# Values estimated by a neural network

ML-r2SCAN predicts that RhPb₂InAg (space group P4/mmm, tetragonal) has a real part of the dielectric constant at a wavelength of 633 nm of -1.
ML-r2SCAN gives Ti6RhPt5 (space group C2/m) a real part of the dielectric constant at a wavelength of 633 nm of -3.
ML-r2SCAN gives Ti₃Zn₁₅Ga₃Ni₅Pt₂ (space group P3̄1m, trigonal) a real part of the dielectric constant at a wavelength of 633 nm of -1.
ML-r2SCAN gives TiCoIr₂ (space group P4/mmm, tetragonal) a real part of the dielectric constant at a wavelength of 633 nm of 13.
ML-r2SCAN gives Ni35Mo2P29 (space group R3m) a real part of the dielectric constant at a wavelength of 633 nm of 0.
ML-r²SCAN+rVV10 predicts that Ba6Ta4Bi8IrPd8 (space group R32) has a real part of the dielectric constant at a wavelength of 633 nm of 7.
ML-r2SCAN gives Sr₁₅Hf₂TiNi₁₂As₆ (space group P4/mmm, tetragonal) a real part of the dielectric constant at a wavelength of 633 nm of 2.
ML-r2SCAN predicts that Dy3Ga10Cu3Sn4 (space group Pnma) has a real part of the dielectric constant at a wavelength of 633 nm of -10.
ML-r2SCAN predicts that Ba₄Al₂AgRh (space group Pm3̄m, cubic) has a real part of the dielectric constant at a wavelength of 633 nm of 0.
ML-r2SCAN predicts that AlGe (space group Amm2, orthorhombic) has a real part of the dielectric constant at a wavelength of 633 nm of 12.
ML-r2SCAN predicts that Nb₆V₆GaSiAg₂ (space group R3m, rhombohedral) has a real part of the dielectric constant at a wavelength of 633 nm of 0.
ML-r2SCAN gives YPt₂Si₂ (space group I4/mmm, tetragonal) a real part of the dielectric constant at a wavelength of 633 nm of -4.
ML-r2SCAN gives Ca₂ScS₃ (space group Immm, orthorhombic) a real part of the dielectric constant at a wavelength of 633 nm of 2.
ML-r2SCAN predicts that Sc₄Pd₂AuSn (space group R3̄m, rhombohedral) has a real part of the dielectric constant at a wavelength of 633 nm of 0.
ML-r2SCAN gives Y2AuZn2 (space group R-3m) a real part of the dielectric constant at a wavelength of 633 nm of -8.
ML-r2SCAN predicts that Mg₂Fe₅Co₆Bi₂B₆ (space group F4̄3m, cubic) has a real part of the dielectric constant at a wavelength of 633 nm of 2.
ML-r2SCAN predicts that Sc₆PtAl (space group Pm3̄, cubic) has a real part of the dielectric constant at a wavelength of 633 nm of -6.
ML-r2SCAN gives NiPd₂Al₂ (space group Cmmm, orthorhombic) a real part of the dielectric constant at a wavelength of 633 nm of -6.
ML-r2SCAN gives BaRhP₃ (space group I4mm, tetragonal) a real part of the dielectric constant at a wavelength of 633 nm of 0.
ML-r2SCAN gives Sr3Zn3Al2 (space group P4/mmm) a real part of the dielectric constant at a wavelength of 633 nm of -7.
ML-r2SCAN predicts that Mg₂₂Mn₂Pd₉ (space group Pmmm, orthorhombic) has a real part of the dielectric constant at a wavelength of 633 nm of -14.
ML-r2SCAN predicts that AlGaCo₈Si₆Bi₄ (space group P4̄m2, tetragonal) has a real part of the dielectric constant at a wavelength of 633 nm of 6.
ML-r2SCAN gives Li₆CoNi₉Ag₂Sn (space group P6̄m2, hexagonal) a real part of the dielectric constant at a wavelength of 633 nm of -8.
ML-r2SCAN predicts that SrAu₂Si (space group Cmcm, orthorhombic) has a real part of the dielectric constant at a wavelength of 633 nm of 1.
ML-r2SCAN predicts that Gd₆Zn₂₃ (space group Fm3̄m, cubic) has a real part of the dielectric constant at a wavelength of 633 nm of -4.
ML-r2SCAN gives Ru₃NbMg₂ (space group P4/mmm, tetragonal) a real part of the dielectric constant at a wavelength of 633 nm of 8.
ML-r²SCAN+rVV10 gives LaGaSb2 (space group C2221) a real part of the dielectric constant at a wavelength of 633 nm of 9.
ML-r2SCAN predicts that Sc₄ZrPd₃ (space group Pmmm, orthorhombic) has a real part of the dielectric constant at a wavelength of 633 nm of -6.
ML-r2SCAN predicts that CuTa₄Se₈ (space group P6₃/mmc, hexagonal) has a real part of the dielectric constant at a wavelength of 633 nm of 11.
ML-r²SCAN+rVV10 predicts that SrLa11VP3N4 (space group I-4m2) has a real part of the dielectric constant at a wavelength of 633 nm of 0.
ML-r2SCAN gives ScTa₂Rh₃ (space group P4/mmm, tetragonal) a real part of the dielectric constant at a wavelength of 633 nm of -1.
ML-r²SCAN+rVV10 predicts that Ba₃Pd₄Bi₂Sb₂ (space group P3̄m1, trigonal) has a real part of the dielectric constant at a wavelength of 633 nm of 0.